Ga on B's site in CaB2C2 (space group I4/mcm) (in the growth that favours it most) was studied in ML-r²SCAN with HSE06 band edges (remark: further charges may be stable), where its formation energy with Fermi level in mid gap equals 2.83 eV. C substituting for O in zinc platinum titanium oxide (Zn4PtTi2O10) (space group Cmce, No. 64) (in the growth limit that most favours this defect) was studied in ML-r²SCAN with HSE06 band edges (remark: further charges may be stable), where its formation energy with Fermi level in mid gap equals 6.67 eV. Within an ML model of the study of a defect (r²SCAN, against HSE06's band edges), Cr on Ge's site in GeO2 (space group P43212) (remark: further charges may be stable) is found to have a defect's formation energy in mid-gap, under the growth that favours it of 0.87 eV. Within ML-r²SCAN+rVV10 with HSE06 band edges, Li substituting for Ge in GeSe (space group Pnma, No. 62) (in the growth limit that most favours this defect) (remark: further charges may be stable) is found to have a formation energy with Fermi level in mid gap of 0.20 eV. P vacancy in Cs5SnBi2P (space group Pnma) (in the growth that favours it most) was studied in ML-r²SCAN+rVV10 with HSE06 band edges (remark: further charges may be stable), where its formation energy with Fermi level in mid gap equals 0.62 eV. Sc substituting for Ag in thulium silver selenide (TmAgSe2) (space group P212121, No. 19) (in the growth limit that most favours this defect) was studied in ML-r²SCAN with HSE06 band edges (remark: further charges may be stable), where its formation energy with Fermi level in mid gap equals 2.04 eV. Within an ML model of the study of a defect (r²SCAN, against HSE06's band edges), interstitial H in SrMg2O3 (space group Immm) (remark: further charges may be stable) is found to have a defect's formation energy in mid-gap, under the growth that favours it of 1.30 eV. Within ML-r²SCAN with HSE06 band edges, Mg substituting for Se in lithium tin selenide (Li2SnSe3) (space group Cmc21, No. 36) (in the growth limit that most favours this defect) (remark: further charges may be stable) is found to have a formation energy with Fermi level in mid gap of 2.08 eV.